Estimates for ideal, clean interfaces

ML-estimated r2SCAN+rVV10 run on film of HfRu(100) on TaRu(110) finished: ideal work of separation = 5.34 J/m^2
ML-estimated r2SCAN+rVV10 run on Fd-3m LuIr2(110) on P-421c Pd4Se(100) finished: ideal work of separation = 3.91 J/m^2
ML-estimated r2SCAN+rVV10 run on Ta(110) on PbF2(110) (fluorite structure) (remark: this method failed a lab check: a work of adhesion's change between two substrates) finished: ideal work of separation = 1.6 J/m^2
ML-estimated r2SCAN+rVV10 run on film of Ag3Sn(100) on TiN(100) finished: ideal work of separation = 1.17 J/m^2
ML-estimated r2SCAN+rVV10 run on film of PdGa(110) on Mg2V2O7(010) (remark: this method failed a lab check: work of separation) finished: ideal work of separation = 0.64 J/m^2
ML-estimated r2SCAN+rVV10 run on film of NaInS2(10-14) on CuInS2(110) finished: ideal work of separation = 0.6 J/m^2
ML-estimated r2SCAN+rVV10 run on P63/mmc Mg(0001) on Fd-3m YRh2(100) finished: ideal work of separation = 2.48 J/m^2
ML-estimated r2SCAN+rVV10 run on film of Sc5Ge3(10-11) on Mo(110) finished: ideal work of separation = 3.16 J/m^2
ML-estimated r2SCAN+rVV10 run on film of Hf3Ge2(100) on CaZnF4(001) (remark: this method failed a lab check: work of separation) finished: ideal work of separation = 1.91 J/m^2
ML-estimated r2SCAN+rVV10 run on film of ZrS(001) on AlNbO4(001) (remark: this method failed a lab check: work of separation) finished: ideal work of separation = 0.47 J/m^2
ML-estimated r2SCAN+rVV10 run on P63/mmc Hf(0001) on Ccce AuSn4(110) finished: ideal work of separation = 2.91 J/m^2
ML-estimated r2SCAN+rVV10 run on film of TiO2(100) (P42/mnm) on TmN(100) finished: ideal work of separation = 0.73 J/m^2
ML-estimated r2SCAN+rVV10 run on film of In(110) on Pd3Sn(111) finished: ideal work of separation = 2.31 J/m^2
ML-estimated r2SCAN+rVV10 run on film of Bi2Ru2O7(110) on RbI(110) (remark: this method failed a lab check: work of separation) finished: ideal work of separation = 0.55 J/m^2
ML-estimated r2SCAN+rVV10 run on Fm-3m ThSe(100) on C2/m TiO(201) finished: ideal work of separation = 1.78 J/m^2
ML-estimated r2SCAN+rVV10 run on F-43m NiMnSb(110) on C2/m Ni3Sn4(001) finished: ideal work of separation = 2.17 J/m^2
ML-estimated r2SCAN+rVV10 run on Fd-3m YNi2(100) on Pnma YAlO3(100) (remark: this method failed a lab check: work of separation) finished: ideal work of separation = 1.96 J/m^2
ML-estimated r2SCAN+rVV10 run on film of Nb2AlC(0001) on IrSi(101) finished: ideal work of separation = 4.76 J/m^2
ML-estimated r2SCAN+rVV10 run on film of KO(111) on CaMg2Sb2(0001) finished: ideal work of separation = 1 J/m^2
ML-estimated r2SCAN+rVV10 run on film of Cu(111) on TiC(100) finished: ideal work of separation = 2.51 J/m^2
ML-estimated r2SCAN+rVV10 run on film of Zr9S2(001) on HfN(100) finished: ideal work of separation = 3 J/m^2
ML-estimated r2SCAN+rVV10 run on film of YGa2(0001) on Li(111) finished: ideal work of separation = 1.93 J/m^2
ML-estimated r2SCAN+rVV10 run on film of Cs2S(100) on MgGeN2(010) finished: ideal work of separation = 0.51 J/m^2
ML-estimated r2SCAN+rVV10 run on film of Tm(0001) on CrO2(100) finished: ideal work of separation = 5.15 J/m^2